{"formula": "Ru₁₅N₃O₂", "sg": "Pmm2, #25", "case": "(Ru_N + N_Ru) defect complex, charge: 0", "xc": "ML-r2SCAN", "energy to exchange two nearby atoms [eV]": 2.11}
{"formula": "BaSrAlSbO₆", "sg": "F4̄3m, #216", "case": "(Sb_Sr + Sr_Sb) defect complex, charge: 0", "xc": "ML-r2SCAN", "energy to exchange two nearby atoms [eV]": 6.52}
{"formula": "EuMg₂VO₆", "sg": "P1̄, #2", "case": "(Eu_Mg + Mg_Eu) defect complex, charge: 0", "xc": "ML-r2SCAN", "energy to exchange two nearby atoms [eV]": 1.55}
{"formula": "Hg₃GeP₂Se₂", "sg": "P4̄m2, #115", "case": "(Ge_P + P_Ge) defect complex, charge: 0", "xc": "ML-r²SCAN+rVV10", "energy to exchange two nearby atoms [eV]": 0.62}
{"formula": "PtP₄", "sg": "Cc, #9", "case": "(Pt_P + P_Pt) defect complex, charge: 0", "xc": "ML-r2SCAN", "energy to exchange two nearby atoms [eV]": 2.81}
{"formula": "Ga₄GeO₈", "sg": "C2/m, #12", "case": "(Ga_Ge + Ge_Ga) defect complex, charge: 0", "xc": "ML-r2SCAN", "energy to exchange two nearby atoms [eV]": 0.30}
{"formula": "CoNi₇Si₈", "sg": "P1̄, #2", "case": "(Co_Ni + Ni_Co) defect complex, charge: 0", "xc": "ML-r2SCAN", "energy to exchange two nearby atoms [eV]": 0.00}
{"formula": "SrMg2Pt", "sg": "Cmcm", "case": "Mg and Sr on each other's sites, charge: 0", "xc": "ML-r2SCAN", "energy to exchange two nearby atoms [eV]": 1.45}
{"formula": "SnGe₃O₈", "sg": "Immm, #71", "case": "(Ge_Sn + Sn_Ge) defect complex, charge: 0", "xc": "ML-r2SCAN", "energy to exchange two nearby atoms [eV]": -0.31}
{"formula": "NaPbZrVO6", "sg": "R3m", "case": "Pb and V on each other's sites, charge: 0", "xc": "ML-r2SCAN", "energy to exchange two nearby atoms [eV]": 2.47}
{"formula": "RhCu₃Al₆", "sg": "P4̄, #81", "case": "(Rh_Cu + Cu_Rh) defect complex, charge: 0", "xc": "ML-r2SCAN", "energy to exchange two nearby atoms [eV]": 0.34}
{"formula": "LaMg", "sg": "Pm3̄m, #221", "case": "(Mg_La + La_Mg) defect complex, charge: 0", "xc": "ML-r2SCAN", "energy to exchange two nearby atoms [eV]": 1.01}
{"formula": "LiCa₃CrGe₂", "sg": "Pmmn, #59", "case": "(Ge_Cr + Cr_Ge) defect complex, charge: 0", "xc": "ML-r2SCAN", "energy to exchange two nearby atoms [eV]": 1.79}
{"formula": "Ti6Ta2C7", "sg": "Fm-3m", "case": "Ti and Ta on each other's sites, charge: 0", "xc": "ML-r2SCAN", "energy to exchange two nearby atoms [eV]": -0.02}
{"formula": "Ba₃CaNb₈O₂₄", "sg": "Pbcn, #60", "case": "(Ba_Nb + Nb_Ba) defect complex, charge: 0", "xc": "ML-r2SCAN", "energy to exchange two nearby atoms [eV]": 4.47}
{"formula": "AuOF", "sg": "R3̄m, #166", "case": "(F_O + O_F) defect complex, charge: 0", "xc": "ML-r2SCAN", "energy to exchange two nearby atoms [eV]": 2.09}
{"formula": "CdGa2O4", "sg": "Imma", "case": "O and Ga on each other's sites, charge: 0", "xc": "ML-r2SCAN", "energy to exchange two nearby atoms [eV]": 8.77}
{"formula": "W₆Si₅", "sg": "Ibam, #72", "case": "(Si_W + W_Si) defect complex, charge: 0", "xc": "ML-r2SCAN", "energy to exchange two nearby atoms [eV]": 2.38}
{"formula": "Dy₃Nb₃Sb₄", "sg": "I4̄3d, #220", "case": "(Nb_Sb + Sb_Nb) defect complex, charge: 0", "xc": "ML-r²SCAN+rVV10", "energy to exchange two nearby atoms [eV]": 3.38}
{"formula": "Ta₃As", "sg": "P4₂/n, #86", "case": "(As_Ta + Ta_As) defect complex, charge: 0", "xc": "ML-r2SCAN", "energy to exchange two nearby atoms [eV]": 3.34}
{"formula": "Li₃CoPt₄", "sg": "Im3̄m, #229", "case": "(Co_Pt + Pt_Co) defect complex, charge: 0", "xc": "ML-r2SCAN", "energy to exchange two nearby atoms [eV]": 0.44}
{"formula": "Hf₁₂Al₆V₃Ge₂", "sg": "P4mm, #99", "case": "one aluminum and one vanadium atom with their lattice sites swapped, charge: 0", "xc": "ML-r2SCAN", "energy to exchange two nearby atoms [eV]": 0.22}
{"formula": "Ge₄H₄O₂N₂", "sg": "P1̄, #2", "case": "(N_O + O_N) defect complex, charge: 0", "xc": "ML-r²SCAN+rVV10", "energy to exchange two nearby atoms [eV]": 1.05}
{"formula": "ZrTaOs", "sg": "Imma, #74", "case": "(Os_Zr + Zr_Os) defect complex, charge: 0", "xc": "ML-r2SCAN", "energy to exchange two nearby atoms [eV]": 3.50}
{"formula": "Ti₂IrZn", "sg": "P4/mmm, #123", "case": "(Ti_Ir + Ir_Ti) defect complex, charge: 0", "xc": "ML-r2SCAN", "energy to exchange two nearby atoms [eV]": 0.89}
{"formula": "Sr₆Al₄Sb₂As₅", "sg": "Fdd2, #43", "case": "(As_Sb + Sb_As) defect complex, charge: 0", "xc": "ML-r²SCAN+rVV10", "energy to exchange two nearby atoms [eV]": 0.01}
{"formula": "MnSc3Se6", "sg": "P6322", "case": "Mn and Sc on each other's sites, charge: 0", "xc": "ML-r2SCAN", "energy to exchange two nearby atoms [eV]": 0.26}
{"formula": "CuPN₂", "sg": "I4̄2d, #122", "case": "(N_P + P_N) defect complex, charge: 0", "xc": "ML-r2SCAN", "energy to exchange two nearby atoms [eV]": 7.72}
{"formula": "Sc2AlSbPt2", "sg": "I4/m", "case": "Al and Sc on each other's sites, charge: 0", "xc": "ML-r2SCAN", "energy to exchange two nearby atoms [eV]": 1.72}
{"formula": "Al₂MoO₆", "sg": "I4₁/amd, #141", "case": "(Mo_Al + Al_Mo) defect complex, charge: 0", "xc": "ML-r²SCAN+U", "energy to exchange two nearby atoms [eV]": 2.25}
{"formula": "HgCdS2", "sg": "P-4m2", "case": "Cd and Hg on each other's sites, charge: 0", "xc": "ML-r²SCAN+rVV10", "energy to exchange two nearby atoms [eV]": -0.03}
{"formula": "MnSn", "sg": "P2₁3, #198", "case": "(Mn_Sn + Sn_Mn) defect complex, charge: 0", "xc": "ML-r2SCAN", "energy to exchange two nearby atoms [eV]": 1.30}